Properties predicted by machine learning for known or invented materials (not first-principles results):

Calculations on the GeSn (Sn fraction 0.09375)/InGaP (In fraction 0.3125) heterojunction, pseudomorphic on InP(110) with ML-HSE06 + SOC (remark: this method failed a lab check) yield a band offset VBM(Ge0.90625Sn0.09375) − VBM(In0.3125Ga0.6875P) of 0.84 eV.
Calculations on the GaP/GaAs heterojunction, pseudomorphic on Ge(110) with ML-HSE06 + SOC (remark: this method failed a lab check) yield a band offset VBM(GaP) − VBM(GaAs) of -0.35 eV.
Calculations on the SiGe (Ge fraction 0.9375)/In0.1875Ga0.8125As0.5625P0.4375 heterojunction, pseudomorphic on Si0.25Ge0.75(110) with ML-HSE06 + SOC (remark: this method failed a lab check) yield a band offset VBM(Si0.0625Ge0.9375) − VBM(In0.1875Ga0.8125As0.5625P0.4375) of 0.69 eV.
With ML-HSE06 + SOC, we obtain for the SiGe (Ge fraction 0.875)/AlSb heterojunction, pseudomorphic on GaSb(001) (remark: this method failed a lab check) a band offset VBM(Si0.125Ge0.875) − VBM(AlSb) of 0.58 eV.
With ML-HSE06 + SOC, we obtain for the InGaAs (In fraction 0.875)/In0.3125Al0.6875As0.5625Sb0.4375 heterojunction, pseudomorphic on InP(001) (remark: this method failed a lab check) a band offset VBM(In0.875Ga0.125As) − VBM(In0.3125Al0.6875As0.5625Sb0.4375) of -0.08 eV.
With ML-HSE06 + SOC, we obtain for In0.25Ga0.75As/AlAs on Si(110) (remark: this method failed a lab check) a band offset VBM(In0.25Ga0.75As) − VBM(AlAs) of 0.73 eV.
Calculations on the InGaAs (In fraction 0.4375)/In0.9375Ga0.0625As0.25P0.75 heterojunction, pseudomorphic on InP(001) with ML-HSE06 + SOC (remark: this method failed a lab check) yield a band offset VBM(In0.4375Ga0.5625As) − VBM(In0.9375Ga0.0625As0.25P0.75) of 0.31 eV.
Calculations on the HgMgSe (Hg fraction 0.0625)/In0.1875Al0.8125As0.625Sb0.375 heterojunction, pseudomorphic on InAs(001) with ML-HSE06 + SOC (remark: this method failed a lab check) yield a band offset VBM(Hg0.0625Mg0.9375Se) − VBM(In0.1875Al0.8125As0.625Sb0.375) of -1.66 eV.
Calculations on the Ge/AlAsP (P fraction 0.75) heterojunction, pseudomorphic on GaAs(001) with ML-HSE06 + SOC (remark: this method failed a lab check) yield a band offset VBM(Ge) − VBM(AlAs0.25P0.75) of 1.45 eV.
Calculations on the AlInN (Al fraction 0.1875)/InAlN (In fraction 0.125) heterojunction, pseudomorphic on GaN(0001) with ML-HSE06 + SOC (remark: this method failed a lab check) yield a band offset VBM(Al0.1875In0.8125N) − VBM(In0.125Al0.875N) of 0.99 eV.
With ML-HSE06 + SOC, we obtain for the ZnCdSe (Zn fraction 0.5625)/MgSSe (Se fraction 0.625) heterojunction, pseudomorphic on InP(110) (remark: this method failed a lab check) a band offset VBM(Zn0.5625Cd0.4375Se) − VBM(MgS0.375Se0.625) of 0.97 eV.
With ML-HSE06 + SOC, we obtain for the InAlP (In fraction 0.3125)/In0.25Al0.75As0.25Sb0.75 heterojunction, pseudomorphic on GaAs(001) (remark: this method failed a lab check) a band offset VBM(In0.3125Al0.6875P) − VBM(In0.25Al0.75As0.25Sb0.75) of -1.50 eV.
Calculations on Al0.375Ga0.625As/In0.0625Al0.5Ga0.4375As0.8125P0.1875 on GaAs(001) with ML-HSE06 + SOC (remark: this method failed a lab check) yield a band offset VBM(Al0.375Ga0.625As) − VBM(In0.0625Al0.5Ga0.4375As0.8125P0.1875) of 0.14 eV.
Calculations on the AlGaAs (Al fraction 0.6875)/Hg0.6875Mg0.3125S0.375Se0.625 heterojunction, pseudomorphic on InP(001) with ML-HSE06 + SOC (remark: this method failed a lab check) yield a band offset VBM(Al0.6875Ga0.3125As) − VBM(Hg0.6875Mg0.3125S0.375Se0.625) of 0.46 eV.
With ML-HSE06 + SOC, we obtain for the AlAsP (P fraction 0.0625)/AlAsSb (Sb fraction 0.625) heterojunction, pseudomorphic on GaAs(001) (remark: this method failed a lab check) a band offset VBM(AlAs0.9375P0.0625) − VBM(AlAs0.375Sb0.625) of -1.02 eV.
With ML-HSE06 + SOC, we obtain for the ZnCdTe (Zn fraction 0.1875)/Zn0.25Cd0.5625Mg0.1875Te heterojunction, pseudomorphic on CdTe(001) (remark: this method failed a lab check) a band offset VBM(Zn0.1875Cd0.8125Te) − VBM(Zn0.25Cd0.5625Mg0.1875Te) of 0.10 eV.
Calculations on the CdS0.375Se0.5625Te0.0625/In0.125Al0.875As0.125P0.0625Sb0.8125 heterojunction, pseudomorphic on Zn0.25Cd0.75Se(001) with ML-HSE06 + SOC (remark: this method failed a lab check) yield a band offset VBM(CdS0.375Se0.5625Te0.0625) − VBM(In0.125Al0.875As0.125P0.0625Sb0.8125) of -1.21 eV.
With ML-HSE06 + SOC, we obtain for the InAs/In0.5Al0.25Ga0.25As heterojunction, pseudomorphic on In0.375Ga0.625As(001) (remark: this method failed a lab check) a band offset VBM(InAs) − VBM(In0.5Al0.25Ga0.25As) of 0.31 eV.
Calculations on the AlGaSb (Al fraction 0.5)/In0.3125Al0.6875As0.125Sb0.875 heterojunction, pseudomorphic on GaSb(001) with ML-HSE06 + SOC (remark: this method failed a lab check) yield a band offset VBM(Al0.5Ga0.5Sb) − VBM(In0.3125Al0.6875As0.125Sb0.875) of 0.06 eV.
With ML-HSE06 + SOC, we obtain for the MgSSe (Se fraction 0.625)/In0.125Ga0.875As0.5P0.5 heterojunction, pseudomorphic on InP(110) (remark: this method failed a lab check) a band offset VBM(MgS0.375Se0.625) − VBM(In0.125Ga0.875As0.5P0.5) of -1.93 eV.
With ML-HSE06 + SOC, we obtain for the AlAsSb (Sb fraction 0.0625)/AlGaAs (Al fraction 0.9375) heterojunction, pseudomorphic on In0.3125Al0.6875P(110) (remark: this method failed a lab check) a band offset VBM(AlAs0.9375Sb0.0625) − VBM(Al0.9375Ga0.0625As) of 0.15 eV.
With ML-HSE06 + SOC, we obtain for the InAsP (P fraction 0.8125)/Al0.625Ga0.375As0.125Sb0.875 heterojunction, pseudomorphic on GaSb(001) (remark: this method failed a lab check) a band offset VBM(InAs0.1875P0.8125) − VBM(Al0.625Ga0.375As0.125Sb0.875) of -0.46 eV.
Calculations on the GaSb/CdMgSe (Cd fraction 0.1875) heterojunction, pseudomorphic on In0.3125Al0.6875Sb(001) with ML-HSE06 + SOC (remark: this method failed a lab check) yield a band offset VBM(GaSb) − VBM(Cd0.1875Mg0.8125Se) of 2.00 eV.
Calculations on the AlSb/InAlAs (In fraction 0.8125) heterojunction, pseudomorphic on InP(001) with ML-HSE06 + SOC (remark: this method failed a lab check) yield a band offset VBM(AlSb) − VBM(In0.8125Al0.1875As) of 0.49 eV.